Machine-learning estimates, not calculations

Cmc21 Cs2S3(110) on R-3m NaLuS2(10-14) was studied in ML-estimated r2SCAN+rVV10, where its interfacial work of separation equals 0.4 J/m². hexagonal La(0001) covered by hexagonal Ta<sub>2</sub>GaC(0001) was studied in ML-estimated r2SCAN+rVV10, where its interfacial work of separation equals 3.22 J/m². Within ML-estimated r2SCAN+rVV10, orthorhombic NiGe(101) covered by cubic LaNi<sub>2</sub>(100) is found to have an interfacial work of separation of 2.91 J/m². R-3 Mo3Te4(10-11) on I4/mcm W5Si3(100) was studied in ML-estimated r2SCAN+rVV10, where its interfacial work of separation equals 1.54 J/m². Within ML-estimated r2SCAN+rVV10, tetragonal Pd<sub>4</sub>S(100) covered by hexagonal LaCu<sub>2</sub>(10-11) is found to have an interfacial work of separation of 3.31 J/m². monoclinic TaTe<sub>2</sub>(20-1) covered by tetragonal MoO<sub>2</sub>(101) was studied in ML-estimated r2SCAN+rVV10, where its interfacial work of separation equals 0.7 J/m². Pm-3m TmTl(100) on Fm-3m Au(111) was studied in ML-estimated r2SCAN+rVV10, where its interfacial work of separation equals 3.25 J/m². Within ML-estimated r2SCAN+rVV10, tetragonal BaSrTi<sub>2</sub>O<sub>6</sub>(110) [perovskite (100)] covered by orthorhombic FeP<sub>2</sub>(101) is found to have an interfacial work of separation of 1.84 J/m². monoclinic LaVO<sub>4</sub>(010) covered by tetragonal CuGaSe<sub>2</sub>(101) was studied in ML-estimated r2SCAN+rVV10, where its interfacial work of separation equals 0.43 J/m². tetragonal Bi<sub>2</sub>O<sub>2</sub>Te(103) covered by cubic LiGa(110) was studied in ML-estimated r2SCAN+rVV10 (remark: this method failed a lab check: work of separation), where its interfacial work of separation equals 1.16 J/m². Within ML-estimated r2SCAN+rVV10, tetragonal CaHCl(001) covered by hexagonal ZrB<sub>2</sub>(0001) (remark: this method failed a lab check: work of separation) is found to have an interfacial work of separation of 0.52 J/m². Within ML-estimated r2SCAN+rVV10, cubic YAg(111) covered by hexagonal Os(0001) is found to have an interfacial work of separation of 3.42 J/m². Within ML-estimated r2SCAN+rVV10, cubic ZrMo<sub>2</sub>(100) covered by cubic HoTe(100) is found to have an interfacial work of separation of 2.24 J/m². tetragonal In(110) covered by cubic NbRh<sub>3</sub>(111) was studied in ML-estimated r2SCAN+rVV10, where its interfacial work of separation equals 3.02 J/m². Within ML-estimated r2SCAN+rVV10, trigonal Sm<sub>2</sub>O<sub>2</sub>S(0001) covered by cubic MgSe(100) is found to have an interfacial work of separation of 0.77 J/m². Within ML-estimated r2SCAN+rVV10, Pm-3n Mo3Ge(111) on Pbcn W2C(101) is found to have an interfacial work of separation of 5.24 J/m². Pm-3m Sc3InN(100) on P-3m1 Ti2O(0001) was studied in ML-estimated r2SCAN+rVV10, where its interfacial work of separation equals 3.09 J/m². tetragonal Y<sub>2</sub>Ge<sub>2</sub>O<sub>7</sub>(001) covered by tetragonal Mo<sub>3</sub>B<sub>2</sub>(100) was studied in ML-estimated r2SCAN+rVV10 (remark: this method failed a lab check: work of separation), where its interfacial work of separation equals 1.62 J/m². cubic Ge(111) covered by hexagonal PbI<sub>2</sub>(0001) was studied in ML-estimated r2SCAN+rVV10, where its interfacial work of separation equals 0.32 J/m². Within ML-estimated r2SCAN+rVV10, orthorhombic Cu<sub>2</sub>HgSiS<sub>4</sub>(010) covered by orthorhombic Ba<sub>3</sub>P<sub>4</sub>(010) is found to have an interfacial work of separation of 0.75 J/m². Within ML-estimated r2SCAN+rVV10, tetragonal CuGaS<sub>2</sub>(110) covered by cubic YIr<sub>2</sub>(110) (remark: this method failed a lab check: work of separation) is found to have an interfacial work of separation of 2.31 J/m². Within ML-estimated r2SCAN+rVV10, orthorhombic Ag<sub>2</sub>SO<sub>4</sub>(001) covered by hexagonal Zn(0001) (remark: this method failed a lab check: work of separation) is found to have an interfacial work of separation of 0.86 J/m². Within ML-estimated r2SCAN+rVV10, orthorhombic AlGaN<sub>2</sub>(010) [wurtzite (10-10)] covered by monoclinic ZnWO<sub>4</sub>(010) is found to have an interfacial work of separation of 1.78 J/m². Within ML-estimated r2SCAN+rVV10, tetragonal NbRu(110) covered by cubic NdS(100) is found to have an interfacial work of separation of 2.2 J/m². rhombohedral Al<sub>4</sub>C<sub>3</sub>(0001) covered by cubic YPt<sub>2</sub>(100) was studied in ML-estimated r2SCAN+rVV10 (remark: this method failed a lab check: work of separation), where its interfacial work of separation equals 1.71 J/m². Within ML-estimated r2SCAN+rVV10, monoclinic Ba<sub>2</sub>ZnO<sub>3</sub>(001) covered by cubic PaIr<sub>3</sub>(100) (remark: this method failed a lab check: work of separation) is found to have an interfacial work of separation of 1.95 J/m². cubic Rh<sub>2</sub>P(110) covered by cubic Ir(111) was studied in ML-estimated r2SCAN+rVV10, where its interfacial work of separation equals 3.87 J/m². Within ML-estimated r2SCAN+rVV10, Pm-3m KMgH3(110) on F-43m ZnSe(110) is found to have an interfacial work of separation of 0.99 J/m². Within ML-estimated r2SCAN+rVV10, monoclinic TiO(20-1) covered by cubic V<sub>3</sub>Si(100) is found to have an interfacial work of separation of 2.79 J/m². AlF<sub>3</sub>(01−12) covered by Be(0001) was studied in ML-estimated r2SCAN+rVV10 (remark: this method failed a lab check: a work of adhesion's change between two substrates), where its interfacial work of separation equals 0.36 J/m². cubic InSb(110) covered by tetragonal Sn(100) was studied in ML-estimated r2SCAN+rVV10 (remark: this method failed a lab check: work of separation), where its interfacial work of separation equals 0.64 J/m². orthorhombic AlGaN<sub>2</sub>(110) [wurtzite (10-10)] covered by tetragonal CsN<sub>3</sub>(100) was studied in ML-estimated r2SCAN+rVV10, where its interfacial work of separation equals 0.89 J/m².